We used a machine-learned model to estimate what the named method would give for every value below; these are not calculations or measurements. Some random noise has been added.

Evaluating the separation energy per unit area (after relaxation, impurity kept on the side that minimizes the energy) for the Sn (100)-on-α-MoB-type WB (110) interface carrying H impurities at 8.9e14 cm⁻² (remark: not checked against measurements) with estimated r2SCAN meta-GGA gives 0.6 J m-2.
Modelling Cu (111) on MnP-type NiGe (111) with 12.3 atoms/nm² of S where the two meet (remark: this method has passed no lab check, and failed one on pairs that react) with estimated r2SCAN+rVV10, one finds that the work of separation after relaxation is 1.29 J m-2.
With exchange and correlation described by estimated HSE06 hybrid DFT, the E$_{bind}$ for neutral defects (energy released on pairing) for N substituting for As adjacent to Re substituting for Ga in zincblende gallium arsenide (F$\bar{4}$3m, no. 216) is about 0.9 eV.
The predicted sequential binding energy (energy with which the preformed neutral cluster holds one further neutral interstitial) for the defect in Ge made by adding an extra vanadium atom between lattice sites to a complex of one vacancy and one Se on adjoining lattice sites, using estimated HSE06 hybrid DFT, is 3.3 eV.
The interface segregation energy (lowest-energy interface site minus semiconductor bulk site) for Be occupying one Si site in the interfacial region of HfGe/Si (110) (remark: an idealized interface), according to estimated r2SCAN meta-GGA, is -2.6 eV.
With exchange and correlation described by estimated HSE06 hybrid DFT, the complex binding energy (energy cost of separating the pair) for neutral defects for a complex of an interstitial Ru atom and a C substitutional on Zr in baddeleyite (ZrO2) is about 2.8 eV.
The estimated HSE06 hybrid DFT result for the incremental binding energy (separate cluster and interstitial minus the combined complex, all neutral) of a monovacancy with one Ga substituted in its first shell in diamond-cubic Ge (Fd-3m, no. 227) after capturing interstitial S is 3.95 eV.
The estimated r2SCAN meta-GGA data give the interface segregation energy (referenced to the dopant inside the semiconductor, negative if the best interface site attracts it) for Ga at a site normally held by Si at the interface of Si (100) with an overlayer of Ni3Ge (remark: an idealized interface) as -0.9 eV.
The estimated HSE06 hybrid DFT result for the binding energy (positive if they attract) (between neutral defects) of Mg on Ge's site next to interstitial Li in diamond-cubic Ge (Fd-3m) is 1.9 eV.
With the estimated HSE06 hybrid DFT functional, the binding energy (positive if they attract) (between neutral defects) for Fe on Zn's site next to interstitial Pd in zinc-blende ZnS (F-43m) works out to about 1.4 eV.
As for the interface between RuAl (110) and Y-terminated aluminium diboride-type YB2 (11-21) containing 5.6 S atoms per square nanometre (remark: not checked against measurements), the relaxed adhesion energy (work per area to split the interface, minimized over which surface keeps the impurity) with estimated r2SCAN meta-GGA comes out at 1.1 J m-2.
For the pair binding energy (neutral charge states, negative if unbound) of Nb substituting for W immediately neighbouring the Bi-on-Se substitution in single-layer WSe2, estimated HSE06 hybrid DFT yields 0.6 eV.
Estimated r2SCAN+rVV10 | Mo (110)/Sr-terminated orthorhombic perovskite-type SrHfO3 (010) with 9.0e14 O atoms per square centimetre between film and substrate (remark: this method failed a lab check: a work of adhesion's change between two substrates) | interfacial work of separation | 1.03 J m-2
Our estimated r2SCAN meta-GGA estimate of the interfacial work of separation (both surfaces relaxed, impurity retained by the one that binds it more strongly) for CuAu (101) on Ru-terminated caesium chloride-type RuSi (111) with 5.9 atoms of H per square nanometre between them (remark: not checked against measurements) is about 1.9 J m-2.
Note on the vacancy-Zn pair (v_Ge–Znᵢ) in zincblende SiGe (ordered alloy): E_bind for neutral pair from neutral constituents (energy cost of separating the pair) with estimated HSE06 hybrid DFT is 4.3 eV.
Based on estimated r2SCAN meta-GGA, the relaxed film-substrate work of separation for Tl (0001) on Fe2P-type Pd2Si (0001) with B at a coverage of 1/2 ML trapped beneath the film (remark: not checked against measurements) is estimated at 1.4 J m-2.
